A fitted model's guesses for materials that may not exist (not calculations)

ML-r²SCAN shifted to the HSE06 gap gives NaIO₃ (space group Pnma) a lowest photon energy with direct absorption coefficient α_dir ≥ 1 μm⁻¹ of 5.3 eV. ML-r²SCAN+rVV10 shifted to the HSE06 gap gives ordered Ba₀.₆₂₅Ca₀.₃₇₅Te (space group R-3m) a lowest photon energy with direct absorption coefficient α_dir ≥ 1 μm⁻¹ of 2.7 eV. ML-r²SCAN+rVV10 shifted to the HSE06 gap gives Cs₃Sc₂Tl₁₄Cu₂Cl₂₇ (space group P-3m1) a lowest photon energy with direct absorption coefficient α_dir ≥ 1 μm⁻¹ of 3.6 eV. ML-r²SCAN shifted to the HSE06 gap gives BaScF₅ (space group Immm) a lowest photon energy with direct absorption coefficient α_dir ≥ 1 μm⁻¹ of 9.1 eV. ML-r²SCAN+rVV10 shifted to the HSE06 gap gives HF (space group Cmc2₁) a lowest photon energy with direct absorption coefficient α_dir ≥ 1 μm⁻¹ of 9.9 eV. ML-r²SCAN+rVV10 shifted to the HSE06 gap gives C₆H₁₂CoF₂S₈ (space group Fdd2) a lowest photon energy with direct absorption coefficient α_dir ≥ 1 μm⁻¹ of 2.6 eV. ML-r²SCAN+rVV10 shifted to the HSE06 gap gives AgBiSiS₄ (space group P2₁/c) a lowest photon energy with direct absorption coefficient α_dir ≥ 1 μm⁻¹ of 2.4 eV. ML-r²SCAN+U+rVV10 shifted to the HSE06 gap gives MoP₂O₇ (space group P2₁/c) a lowest photon energy with direct absorption coefficient α_dir ≥ 1 μm⁻¹ of 2.1 eV. ML-r²SCAN+rVV10 shifted to the HSE06 gap predicts that Rb₃GaS₃ (space group Cmce) has a lowest photon energy with direct absorption coefficient α_dir ≥ 1 μm⁻¹ of 3.9 eV. ML-r²SCAN+rVV10 shifted to the HSE06 gap gives Cs₂AcBiS₄ (space group P2/m) a lowest photon energy with direct absorption coefficient α_dir ≥ 1 μm⁻¹ of 3.1 eV. ML-r²SCAN+rVV10 shifted to the HSE06 gap gives Rb₄PdAs₂O₈ (space group P2₁/c) a lowest photon energy with direct absorption coefficient α_dir ≥ 1 μm⁻¹ of 4.4 eV. ML-r²SCAN+U+rVV10 shifted to the HSE06 gap gives CsSn₂MnF₈ (space group P-1) a lowest photon energy with direct absorption coefficient α_dir ≥ 1 μm⁻¹ of 3.3 eV. ML-r²SCAN shifted to the HSE06 gap gives Sr3Ge4 (space group P63/m) a lowest photon energy with direct absorption coefficient α_dir ≥ 1 μm⁻¹ of 1.0 eV. ML-r²SCAN shifted to the HSE06 gap with spin–orbit coupling gives Ag₄BaU₃O₁₂ (space group P2) a lowest photon energy with direct absorption coefficient α_dir ≥ 1 μm⁻¹ of 2.8 eV. ML-r²SCAN shifted to the HSE06 gap gives AgAc₂F₇ (space group Pnnm) a lowest photon energy with direct absorption coefficient α_dir ≥ 1 μm⁻¹ of 6.1 eV. ML-r²SCAN shifted to the HSE06 gap gives Sn₂NiRuO₆ (space group R-3) a lowest photon energy with direct absorption coefficient α_dir ≥ 1 μm⁻¹ of 2.0 eV. ML-r²SCAN+rVV10 shifted to the HSE06 gap gives C₁₆H₁₈CdRu₁₂O₂Se₂ (space group P-1) a lowest photon energy with direct absorption coefficient α_dir ≥ 1 μm⁻¹ of 1.5 eV. ML-r²SCAN+rVV10 shifted to the HSE06 gap predicts that Rb3Ca2NpS6 (space group C2/m) has a lowest photon energy with direct absorption coefficient α_dir ≥ 1 μm⁻¹ of 2.2 eV. ML-r²SCAN+rVV10 shifted to the HSE06 gap predicts that BaSr₃Ti₄O₁₂ (space group R3m) has a lowest photon energy with direct absorption coefficient α_dir ≥ 1 μm⁻¹ of 3.9 eV. ML-r²SCAN shifted to the HSE06 gap predicts that ZnGaAlGeN4 (space group I-4) has a lowest photon energy with direct absorption coefficient α_dir ≥ 1 μm⁻¹ of 3.6 eV. ML-r²SCAN shifted to the HSE06 gap gives AgZnInSe₃ (space group I-42m) a lowest photon energy with direct absorption coefficient α_dir ≥ 1 μm⁻¹ of 1.1 eV. ML-r²SCAN shifted to the HSE06 gap gives KMgAsO₄ (space group Pc) a lowest photon energy with direct absorption coefficient α_dir ≥ 1 μm⁻¹ of 6.5 eV. ML-r²SCAN shifted to the HSE06 gap gives Na₂MgPNO₇ (space group C2/c) a lowest photon energy with direct absorption coefficient α_dir ≥ 1 μm⁻¹ of 5.3 eV. ML-r²SCAN+rVV10 shifted to the HSE06 gap gives K₂MgBe₂Se₄ (space group C2/m) a lowest photon energy with direct absorption coefficient α_dir ≥ 1 μm⁻¹ of 4.0 eV. ML-r²SCAN+rVV10 shifted to the HSE06 gap predicts that C10H11V3O2 (space group P-1) has a lowest photon energy with direct absorption coefficient α_dir ≥ 1 μm⁻¹ of 2.8 eV. ML-r²SCAN+rVV10 shifted to the HSE06 gap gives AsS₂ (space group C2/m) a lowest photon energy with direct absorption coefficient α_dir ≥ 1 μm⁻¹ of 1.8 eV. ML-r²SCAN+rVV10 shifted to the HSE06 gap gives Na₄Th₃Np₂Te₆I₁₈ (space group P1) a lowest photon energy with direct absorption coefficient α_dir ≥ 1 μm⁻¹ of 1.5 eV. ML-r²SCAN+U shifted to the HSE06 gap gives Li₃Fe₃(PO₄)₄ (space group C2/c) a lowest photon energy with direct absorption coefficient α_dir ≥ 1 μm⁻¹ of 3.8 eV. ML-r²SCAN+rVV10 shifted to the HSE06 gap gives Ag2BaSnTe4 (space group I-4) a lowest photon energy with direct absorption coefficient α_dir ≥ 1 μm⁻¹ of 1.1 eV. ML-r²SCAN shifted to the HSE06 gap predicts that YCoSe (space group P2₁3) has a lowest photon energy with direct absorption coefficient α_dir ≥ 1 μm⁻¹ of 1.6 eV. ML-r²SCAN+U shifted to the HSE06 gap gives AgBiV2O7 (space group C2) a lowest photon energy with direct absorption coefficient α_dir ≥ 1 μm⁻¹ of 3.5 eV. ML-r²SCAN+rVV10 shifted to the HSE06 gap predicts that PbAs2Te4 (space group R-3m) has a lowest photon energy with direct absorption coefficient α_dir ≥ 1 μm⁻¹ of 0.8 eV.